Rb2Zr(IO3)6 (R-3), interstitial O
functional: ML-r2SCAN with HSE06 band edges
remark: further charges may be stable
acceptor level (0/-) above Ev: 2.19 eV

rhombohedral ordered Hg0.5Cd0.5O (R-3m), Li-for-Cd substitution
functional: ML-r2SCAN with HSE06 band edges
remark: further charges may be stable
acceptor level (0/-) above Ev: 0.31 eV

cubic calcium sulfide (CaS) (Fm-3m), N-for-S substitution
functional: ML-DD-RSH-CAM
remark: further charges may be stable
acceptor level (0/-) above Ev: 2.03 eV

trigonal Ag2 Cd1 Se4 Si1 (P3m1), Si vacancy defect
functional: ML-r2SCAN+rVV10 with HSE06 band edges
remark: further charges may be stable
acceptor level (0/-) above Ev: 0.43 eV

orthorhombic germanium diselenide (GeSe2) (Fdd2), Ga-for-Ge substitution
functional: ML-r2SCAN+rVV10 with HSE06 band edges
remark: further charges may be stable
acceptor level (0/-) above Ev: 0.69 eV

monoclinic ordered Ga0.25Al0.75N (Cm), Mg-for-Ga substitution
functional: ML-r2SCAN with HSE06 band edges
remark: further charges may be stable
acceptor level (0/-) above Ev: 0.91 eV

monoclinic Bi2 O4 Ra1 (C2/m), Ga-for-Bi substitution
functional: ML-r2SCAN+rVV10 with HSE06 band edges
remark: further charges may be stable
acceptor level (0/-) above Ev: 3.08 eV

tetragonal Ag2 Mg1 Pb1 S4 (I-4), Mg-on-Pb antisite defect
functional: ML-r2SCAN with HSE06 band edges
remark: further charges may be stable
acceptor level (0/-) above Ev: 0.37 eV

monoclinic Bi2 Cl1 H1 Se3 (P2_1/m), H-on-Bi antisite defect
functional: ML-r2SCAN+rVV10 with HSE06 band edges
remark: further charges may be stable
acceptor level (0/-) above Ev: 0.74 eV

PdGeO4 (C2/m), Zn on Ge's site
functional: ML-r2SCAN+rVV10 with HSE06 band edges
remark: further charges may be stable
acceptor level (0/-) above Ev: 1.37 eV

AlGe3N5 (Cm), N on Al's site
functional: ML-r2SCAN with HSE06 band edges
remark: further charges may be stable
acceptor level (0/-) above Ev: 2.29 eV

cubic gallium antimonide (GaSb) (F-43m), Sb vacancy defect
functional: ML-HSE06 hybrid DFT
remark: further charges may be stable
acceptor level (0/-) above Ev: 0.35 eV

GaAu3N4 (Pm), Sr on Au's site
functional: ML-r2SCAN with HSE06 band edges
remark: further charges may be stable
acceptor level (0/-) above Ev: 1.08 eV

orthorhombic As4 Ca3 Ga2 (Pnnm), Ca vacancy defect
functional: ML-HSE06 hybrid DFT
remark: further charges may be stable
acceptor level (0/-) above Ev: 0.00 eV

monoclinic C8H8N2 (P2_1/c), H vacancy defect
functional: ML-r2SCAN+rVV10 with HSE06 band edges
remark: further charges may be stable
acceptor level (0/-) above Ev: 2.43 eV

monoclinic As3 Be2 P1 Si2 (C2), O-for-As substitution
functional: ML-r2SCAN with HSE06 band edges
remark: further charges may be stable
acceptor level (0/-) above Ev: 1.15 eV